Machine-learning estimates, not calculations

ML-HSE06 run on 4H-SiC, first-neighbour pair formed by the C_Si substitutional defect and Ge at a site normally held by C finished: binding energy, neutral complex from neutral partners = 1.46 eV
ML-estimated HSE06 run on crystalline InGaZnO4, with Ga and Zn ordered in rows, Hf on In's site next to I on O's site finished: complex binding energy for total charge +3 = -0.53 eV